Estimated by a model fitted to DFT

## monoclinic ZrO2, nearest-neighbour configuration of the Ag_Zr substitutional defect and W on the Zr sublattice
ML-predicted HSE06 results
remark: shallow levels aren't counted
ε(+2/+1) − E_V: 0.56 eV

## monoclinic Ga2O3, W_Ga-Cr_i complex
ML-HSE06 results
remark: shallow levels aren't counted
transition level above valence band (+2/+1): 2.82 eV

## HfO2 (space group Pca21), single C atom replacing O adjacent to the S_O substitutional defect
ML-predicted HSE06 results
remark: shallow levels aren't counted
+1/0 level relative to the VBM: 3.12 eV

## 4H-SiC, interstitial Co atom in the first coordination shell of the C-on-Si substitution
ML-estimated HSE06 results
remark: shallow levels aren't counted
transition level above valence band (0/-1): 2.98 eV

## silicon (Si), pair made of substitutional Sb and a vanadium interstitial
ML-estimated DFT-HSE06 results
remark: shallow levels aren't counted
(1+/0) defect level above the top of the valence band: 0.95 eV

## zinc-blende InP (space group F-43m), Ga_P substitutional defect paired with one Ga atom in place of a host P atom at nearest-neighbour distance
surrogate HSE06 results
remark: shallow levels aren't counted
transition level above valence band (+2/0): 0.62 eV

## quartz (SiO2) (space group P3221), As substituting for O and a vacancy on the Si sublattice side by side
surrogate HSE06 results
remark: shallow levels aren't counted
ε(0/-1) referenced to the valence band edge: 4.16 eV

## α-Al2O3, complex of Be at an Al site and an extra, interstitial Cu atom
surrogate HSE06 results
remark: shallow levels aren't counted
ε(0/-2) referenced to the valence band edge: 7.64 eV

## wurtzite GaN, Mg on the Ga sublattice in the first coordination shell of a single Ga vacancy
estimated HSE06 results
remark: shallow levels aren't counted
transition level above valence band (-2/-3): 2.14 eV